Surrogate-model predictions

Formula, Method, Remark, Result
cubic CuI(110) covered by Pu2C3-type Y₂C₃(110), estimated r2SCAN+rVV10, this method failed a lab check: work of separation, interface separation energy 1.6 J m-2
wurtz-stannite AgCd₂GaS₄(110) covered by monoclinic MoTe₂(001), estimated r2SCAN+rVV10, this method failed a lab check: work of separation, interface separation energy 0.3 J m-2
Fe(110) on MoSi-ended Mo3Si(001) (A15 structure), estimated r2SCAN+rVV10, "this method has passed no lab check, and failed one on pairs that react", work of interfacial separation per unit area 4.5 J m-2
P63/mmc Zn(0001) on Fm-3m Co2MnGe(110), estimated r2SCAN+rVV10, -, interface separation energy 2.5 J m-2
orthorhombic Y₃TaO₇(010) covered by cubic Nb₃Sn(100), estimated r2SCAN+rVV10, this method failed a lab check: work of separation, interface separation energy 1.7 J m-2
I41/amd Mg2NF(001) on F-43m Li2AgSb(100), estimated r2SCAN+rVV10, -, interface separation energy 0.9 J m-2
I41/amd Sn(110) on Cmcm CrB(010), estimated r2SCAN+rVV10, -, interface separation energy 3.1 J m-2
Li(110) on B-terminated aluminium diboride-structured MgB₂(0001), estimated r2SCAN+rVV10, "this method has passed no lab check, and failed one on pairs that react", work of interfacial separation per unit area 4.3 J m-2
cubic Rb₂S(111) covered by hexagonal YB₂(101̄1), estimated r2SCAN+rVV10, this method failed a lab check: work of separation, interface separation energy 0.7 J m-2
half-Heusler YPtSb(100) covered by body-centered cubic Ta(100), estimated r2SCAN+rVV10, this method failed a lab check: work of separation, interface separation energy 2.8 J m-2
hexagonal YSF(0001) covered by hexagonal TaSi₂(0001), estimated r2SCAN+rVV10, this method failed a lab check: work of separation, interface separation energy 1.1 J m-2
tetragonal Hf₃Ge₂(111) covered by γ-Ni(111), estimated r2SCAN+rVV10, -, interface separation energy 3.8 J m-2
orthorhombic GdAlO₃(110) covered by orthorhombic BaCO₃(100), estimated r2SCAN+rVV10, -, interface separation energy 1.4 J m-2
rhombohedral BaTiF₆(101̄0) covered by bct In(001), estimated r2SCAN+rVV10, this method failed a lab check: work of separation, interface separation energy 0.2 J m-2
Cd(0001) on Ta-terminated TaN(101̄2) (tungsten carbide type), estimated r2SCAN+rVV10, "this method has passed no lab check, and failed one on pairs that react", work of interfacial separation per unit area 2.7 J m-2
Ce(001) on CaMoO4(001) (scheelite structure), estimated r2SCAN+rVV10, this method failed a lab check: a work of adhesion's change between two substrates, work of interfacial separation per unit area 2.2 J m-2
orthorhombic Ru₂Si(001) covered by cubic TaC(100), estimated r2SCAN+rVV10, -, interface separation energy 2.9 J m-2
tetragonal CuAl₂(110) covered by tetragonal ZrAl₃(001), estimated r2SCAN+rVV10, -, interface separation energy 2.5 J m-2
P6222 NbGe2(10-10) on P42/mnm MoO2(100), estimated r2SCAN+rVV10, -, interface separation energy 1.7 J m-2
I4/mmm Mn2Au(001) on Im-3m Na(100), estimated r2SCAN+rVV10, -, interface separation energy 1.3 J m-2
Pm-3m ScPt(110) on P-31m CdAs2O6(10-12), estimated r2SCAN+rVV10, this method failed a lab check: work of separation, interface separation energy 3 J m-2
hexagonal InN(101̄0) covered by tetragonal FePt(001), estimated r2SCAN+rVV10, this method failed a lab check: work of separation, interface separation energy 2.7 J m-2
Pm-3m ScPt(110) on R-3m KTbS2(10-14), estimated r2SCAN+rVV10, this method failed a lab check: work of separation, interface separation energy 1.2 J m-2
α-Co₂Si(001) covered by cubic Ni₃Ge(100), estimated r2SCAN+rVV10, -, interface separation energy 4.5 J m-2